Estimates from a network trained on simulations for possibly hypothetical materials

Hg2Ge2PtS7 (space group I-42m, no. 121) was studied in ML-r2SCAN, quasi-harmonic to first order, where its r²SCAN orientation-averaged coefficient of linear thermal expansion at room temperature equals 8.8 ppm/K.
Within ML-r²SCAN, Ba3Cu(CN)3 (space group P2/m, no. 10) is found to have a direction-averaged coefficient of linear thermal expansion (CLTE) at room temperature of 13.2 ppm/K.
Within ML-r2SCAN, quasi-harmonic to first order, Co2Rh (space group R-3m, no. 166) is found to have a r²SCAN orientation-averaged coefficient of linear thermal expansion at room temperature of 10.4 ppm/K.
Within ML-r2SCAN+rVV10, In7GaP8 (space group F-43m, no. 216) is found to have a direction-averaged coefficient of linear thermal expansion (CLTE) at room temperature of 4.7 ppm/K.
Within ML-r2SCAN, quasi-harmonic to first order, TlRaO3 (space group I4/mcm) is found to have a r²SCAN orientation-averaged coefficient of linear thermal expansion at room temperature of 19.3 ppm/K.
Within ML-r²SCAN, Co3CuGa4 (space group R3) is found to have a direction-averaged coefficient of linear thermal expansion (CLTE) at room temperature of 14.0 ppm/K.
Within ML-r²SCAN, Y13C67 (space group P-1, no. 2) is found to have a direction-averaged coefficient of linear thermal expansion (CLTE) at room temperature of 6.5 ppm/K.
Within ML-r2SCAN, quasi-harmonic to first order, In3SbTe2Rh6 (space group P21/c, no. 14) is found to have a r²SCAN orientation-averaged coefficient of linear thermal expansion at room temperature of 10.9 ppm/K.
Within ML-r²SCAN, B8SbAs7 (space group F-43m, no. 216) is found to have a direction-averaged coefficient of linear thermal expansion (CLTE) at room temperature of 4.3 ppm/K.
Within ML-r2SCAN, quasi-harmonic to first order, TbErHf4Ti4C6 (space group R3m, no. 160) is found to have a r²SCAN orientation-averaged coefficient of linear thermal expansion at room temperature of 5.5 ppm/K.
Within ML-r2SCAN+rVV10, quasi-harmonic to first order, CaY2O3(OH)2 (space group P21) is found to have a r²SCAN orientation-averaged coefficient of linear thermal expansion at room temperature of 10.7 ppm/K.
Dy2AlReGeC2 (space group Pnma, no. 62) was studied in ML-r2SCAN, quasi-harmonic to first order, where its r²SCAN orientation-averaged coefficient of linear thermal expansion at room temperature equals 7.5 ppm/K.
FeB (space group Cmcm, no. 63) was studied in ML-r²SCAN, where its direction-averaged coefficient of linear thermal expansion (CLTE) at room temperature equals 7.4 ppm/K.
Within ML-r2SCAN, quasi-harmonic to first order, ZrTi4C5 (space group R-3m) is found to have a r²SCAN orientation-averaged coefficient of linear thermal expansion at room temperature of 6.4 ppm/K.
Fe7Pt (space group Im-3m) was studied in ML-r2SCAN, quasi-harmonic to first order, where its r²SCAN orientation-averaged coefficient of linear thermal expansion at room temperature equals 10.5 ppm/K.
LuC (space group P-62m) was studied in ML-r2SCAN, quasi-harmonic to first order, where its r²SCAN orientation-averaged coefficient of linear thermal expansion at room temperature equals 7.0 ppm/K.